compound, symmetry, method, static dielectric constant
monoclinic K2ZnSnTeSeS2, No. 9, ML-r2SCANh, 8.7
Ba6HfZr3NiS14, Pc, ML-DFT (r2SCAN), 31.1
orthorhombic SnMoO4, No. 65, "ML-r2SCAN+U, with HSE06's ε∞", 15.4
tetragonal Li2CdGeO4, No. 82, ML-DFT (r2SCAN), 7.4
orthorhombic Na2TiBr4, No. 55, ML-r2SCAN+U and HSE06, 6.9
orthorhombic Ca2Y2TiO7, No. 62, ML-r2SCAN0, 19.6
LiGaO2, Pna21, ML-r2SCANh, 6.54
EuF3, P21/m, ML-PBEsol+U, 10.9
triclinic Ca4V2O9, No. 2, ML-r2SCAN+U and HSE06, 11.4
Pb2TiO4, Imma, ML-r2SCANh, 64.3
tetragonal SrZnS2, No. 127, ML-DFT (r2SCAN), 15.9
hexagonal CrS3, No. 173, ML-DFT (r2SCAN), 10.1
rhombohedral PbTc4(AsO4)6, No. 148, ML-DFT (r2SCAN), 15.3
HfSi7O16, Immm, ML-hybrid DFT (HSE06), 13.0
Sr6Sc2B4O15, C2, ML-DFT (r2SCAN), 14.2
monoclinic SiB4O8, No. 9, ML-DFT (r2SCAN), 5.87
tetragonal Na5Nd4Ge4O16F, No. 82, ML-DFT (r2SCAN), 13.4
tetragonal AgCu2VSe4, No. 111, ML-DFT (r2SCAN), 7.5
triclinic FeSn(RhO3)2, No. 2, ML-r2SCAN+U and HSE06, 12.6
triclinic BaCaNbN3, No. 2, ML-DFT (r2SCAN), 16.9
tetragonal Ag2CuPSe4, No. 82, ML-r2SCANh, 11.5
monoclinic MgV2O6, No. 12, ML-hybrid DFT (HSE06), 13.1
trigonal LiSrBeO(BO3), No. 159, ML-DFT (r2SCAN), 8.6
monoclinic AgBaYbMo3O12, No. 9, "ML-r2SCAN+U, with HSE06's ε∞", 12.9